Estimated by a model fitted to DFT

## SiGe (space group F-43m), Mn migration by the interstitial mechanism, ordered zinc-blende, charge +2
surrogate r2SCAN results
migration barrier: 0.74 eV

## monoclinic ZrO2, nearest-neighbor pair of a copper atom at an interstitial site and hafnium on the zirconium site
estimated HSE06 results
complex binding energy for total charge +2: 0 eV

## diamond cubic Si (space group Fd-3m), silicon interstitial beside an extra, interstitial nickel atom
ML-predicted HSE06 results
equilibrium binding energy at mid-gap: 0.61 eV

## α-quartz SiO2, one H atom in an interstitial position with the P-on-Si substitution as its nearest neighbour
ML-HSE06 results
energy lowering upon pairing, P_Si(+1) + H_i(+1) → P_Si–H_i(+2): -1.18 eV

## BN (space group F-43m), extra, interstitial Na atom beside Mo at a B site
surrogate HSE06 results
binding energy associated with Mo_B(+3) + Na_i(+1) → Mo_B–Na_i(+4): -1.62 eV

## m-HfO2, Mn_Hf-N_i pair
ML-estimated HSE06 results
remark: shallow levels aren't counted
transition level above valence band (0/-1): 2.87 eV

## hafnon, HfSiO4, nearest-neighbor pair of the Hf vacancy and a Zn atom occupying a Hf site
ML-predicted HSE06 results
remark: shallow levels aren't counted
thermodynamic -2/-4 level above the valence band: 2.35 eV

## alpha-quartz GeO2 (space group P3121), nearest-neighbour pair of substitutional Si on the O site and the C_Ge substitutional defect
ML-predicted HSE06 results
binding energy of the complex formed via C_Ge(0) + Si_O(0) → C_Ge–Si_O(0): 2.15 eV

## rutile TiO2 (space group P42/mnm), nearest-neighbour pair of the O vacancy and the Be-on-Ti substitution
estimated HSE06 results
remark: shallow levels aren't counted
(0/-1) level measured from the valence band maximum: 3.3 eV

## diamond, extra, interstitial Fe atom beside substitutional P on the C sublattice
surrogate HSE06 results
energy lowering upon pairing, P_C(+1) + Fe_i(0) → P_C–Fe_i(+1): 0.28 eV

## zircon, ZrSiO4, 0 state of diffusing Cd interstitials
surrogate r2SCAN results
migration enthalpy: 0.2 eV

## LaAlO3 (space group R-3c), Sb migration by the interstitial mechanism, rhombohedral, charge +3
estimated r2SCAN results
energy barrier for diffusion (excluding formation): 1.82 eV

## wurtzite GaN, C_Ga-Hf_Ga complex
ML-HSE06 results
remark: shallow levels aren't counted
+1/0 charge-state transition energy above the VBM: 3.02 eV

## 4H-SiC, complex of substitutional P on the C sublattice and interstitial Co
ML-predicted HSE06 results
binding energy when E_F lies at the conduction band's bottom: 0.68 eV

## wurtzite AlN, vacancy of N next to interstitial Ni
ML-HSE06 results
binding energy of the pair in charge state +2: 0.4 eV

## corundum (Al2O3), nearest-neighbour configuration of P on the Al sublattice and one Zr atom in place of a host Al atom
surrogate HSE06 results
binding energy (positive if they attract) (between neutral defects): 1.55 eV

## Hf0.5Zr0.5O2 in hafnia's polar orthorhombic form, with Hf and Zr in alternate (001) planes, single I atom replacing O with the V_Zr defect as its nearest neighbour
surrogate HSE06 results
remark: shallow levels aren't counted
(+5/+3) level measured from the valence band maximum: 0.93 eV

## diamond-cubic Ge (space group Fd-3m), Zn on the Ge sublattice next to a single Cl atom replacing Ge
ML-HSE06 results
pair binding energy (Cl_Ge(+3) + Zn_Ge(-2) → Cl_Ge–Zn_Ge(+1)): 2.33 eV

## fluorite CaF2, Lu_i(+1)
ML-r2SCAN results
migration barrier: 2.09 eV

## bixbyite Sc2O3, one Ag atom in place of a host Sc atom as a nearest neighbour of the Ti-on-Sc substitution
ML-estimated HSE06 results
remark: shallow levels aren't counted
(+1/0) level measured from the valence band maximum: 1.17 eV

## bixbyite Y2O3, Ti_Y-V_Y pair in the -4 charge state
surrogate r2SCAN results
activation energy for migration: 2.5 eV

## LiTaO3, interstitially diffusing Pd, q = +2, rhombohedral
ML-r2SCAN results
migration barrier: 1.92 eV

## beta-Si3N4 (space group P63/m), one Zr atom in place of a host Si atom adjacent to a single As atom replacing Si
estimated HSE06 results
defect-pair binding energy for As_Si(-1) + Zr_Si(-1) → As_Si–Zr_Si(-2): 0.39 eV

## wurtzite BeO, complex of W occupying one Be site and one Ba atom in place of a host Be atom at nearest-neighbour separation
ML-HSE06 results
binding energy (positive if they attract) (between neutral defects): 0.42 eV